Rough figures, taken from calculations and perturbed at random

approximate HSE06 run on c-Si, one S atom in place of a host Si atom immediately neighbouring Ge on the Si sublattice finished: E(+1/0) − E_VBM = 0.69 eV
approximate HSE06 run on wurtzite AlN in P63mc, Zr_Al-V_N pair finished: energy released by the reaction Zr_Al(-1) + v_N(-1) → Zr_Al–v_N(-2) = 3.42 eV
approximate HSE06 run on polar orthorhombic HfO2, interstitial Ru [+2] finished: energy barrier for diffusion (excluding formation) (along [0 0 1]) = 3.8 eV
approximate HSE06 run on zinc-blende InP, complex of a C atom occupying a P site and O on the P site finished: binding energy (positive if they attract) (C_P(-1) + O_P(+1) → C_P–O_P(0)) = 0.71 eV